bilayer As2SeO6 by ML-r²SCAN+rVV10 (remark: this method failed a lab check) => ideal work of separation 0.372 J/m^2
monoclinic Cu(O2)F2 [C2/m, #12], (20-3) surface plane, from the bulk band edges by ML-r2SCAN => ionization potential (IP) 6.89 eV
Bi2Sn4S7 [C2/m], neutral Bi vacancy, Bi-rich by ML-r²SCAN+rVV10 => formation energy E_f 0.70 eV
cubic Rh3Ge [Fm-3m, #225] by ML-r2SCAN (remark: without LO-TO splitting) => highest phonon wavenumber at q = 0 (without LO–TO splitting) 215 1/cm
meridianiite-type MgCrO4·11H2O by ML-r²SCAN+rVV10 => effective mass of electrons 28 m_0
glassy Hf0.68Al0.32O1.84 by ML-r²SCAN+rVV10 (remark: a learned potential made the glass) => formation energy per atom (E_form) -3.59 eV atom⁻¹
HfSiO4 covered by CaTa by ML-r2SCAN (remark: a learned potential made the glass; this method failed a lab check) => effective work function 3.66 eV
orthorhombic LaDyPtSi3 [Pmma, #51] by ML-r2SCAN => shear elastic modulus 67 GPa
junction between In0.625Ga0.375P0.625Sb0.375 and Cd0.8125Mg0.1875S0.875Te0.125 (substrate: InP(001)) by ML-HSE06 + SOC (remark: this method failed a lab check) => valence band offset (In0.625Ga0.375P0.625Sb0.375 relative to Cd0.8125Mg0.1875S0.875Te0.125) 1.30 eV
glassy As18Ga27Ge11Se44 by ML-r²SCAN+D3 (remark: a learned potential made the glass) => formation energy per atom (ΔEf) -0.36 eV atom⁻¹
amorphous Te59Zn41 oxide by ML-r²SCAN+rVV10 (remark: a learned potential made the glass) => mass density 5.52 g/cm^3
rhombohedral Ba4TiO6 [R-3c, #167], (11-23) surface plane, from the bulk band edges by ML-HSE06 => ionization potential (IP) 3.70 eV
junction between In0.1875Al0.6875Ga0.125N and In0.375Al0.625N (substrate: ZnO(0001)) by ML-HSE06 + SOC (remark: this method failed a lab check) => valence band offset (In0.1875Al0.6875Ga0.125N relative to In0.375Al0.625N) -0.27 eV
Al2O3 covered by largely disordered BaMo, with 2 interfacial O atoms per nm² by ML-r2SCAN (remark: a learned potential made the glass) => work of adhesion Wad for rigid separation 2.56 J/m^2
glassy Lu0.49Al0.46Ti0.05O1.525 by ML-r²SCAN+rVV10 (remark: a learned potential made the glass) => formation energy per atom (E_form) -3.50 eV atom⁻¹
V2Ga5/BP(001) Schottky contact by ML-r²SCAN with HSE06 band edges (remark: this method failed a lab check) => n-type SBH 1.11 eV
VN/InP(110) Schottky contact by ML-r2SCAN => interface energy per unit area 0.99 J/m^2
YTaO4(001)/GaP(110) heterojunction by ML-r²SCAN+rVV10 with HSE06 band edges => valence band offset (YTaO4 relative to GaP) -3.46 eV
glassy Ge27Sn18Te55 by ML-r²SCAN+rVV10 (remark: a learned potential made the glass) => formation energy per atom (E_form) -0.02 eV atom⁻¹
monoclinic SrPbCdO4 [P2/m, #10], cadmium interstitial by ML-DD-RSH-CAM (remark: further charges may be stable) => trap level Et − Ev (+1/0) 2.98 eV
monoclinic Ni3PtO5 [Pm, #6] by ML-HSE06 => estimated energy band gap 2.18 eV
monoclinic BaCo2Si3 [P21/c, #14] by ML-GW (G0W0 from HSE06) => estimated energy band gap 0.22 eV
glassy Hf0.36Sr0.35Zr0.29O1.65 by ML-r²SCAN+rVV10 (remark: a learned potential made the glass) => formation energy per atom (E_form) -3.58 eV atom⁻¹
WS2 monolayer contacted by NbC(100) by ML-r²SCAN+rVV10 => work of adhesion W_adh for rigid separation 0.61 J/m^2
tetragonal PbTeSe3 [P4/nmm, #129] by ML-r²SCAN+rVV10 => effective mass of electrons 0.187 m_0
monoclinic ScTi4W5N10 [P2/c, #13] by ML-r2SCAN => estimated energy band gap 0.00 eV
MoFe2GaC [Cmcm], (102) surface by ML-r2SCAN => DFT-r2SCAN adsorption energy of atomic hydrogen -0.66 eV
monoclinic Sr2Dy2O5 [P21/c, #14], Sr and Dy on each other's sites, charge: 0 by ML-r2SCAN => defect formation energy E_form of a closely spaced antisite pair 1.06 eV
orthorhombic MgTi2O4 [Cmcm, #63], oxygen vacancy (V(O)) diffusion, path: the easiest by ML-r²SCAN on a learned potential's paths => Em 1.36 eV
NdHf3S6 [C2/m], (203) surface by ML-r²SCAN+rVV10 => E_vac − EF 3.76 eV
rhombohedral Ba6CaHf(BO3)6 [R-3, #148], Ca and Ba on each other's sites, charge: 0 by ML-r2SCAN => defect formation energy E_form of a closely spaced antisite pair 0.48 eV
amorphous Si68Mg16Al9Y7 oxynitride with 75% N by ML-r²SCAN with HSE06's shift (remark: a learned potential made the glass; this method failed a lab check) => estimated Tauc band gap 4.54 eV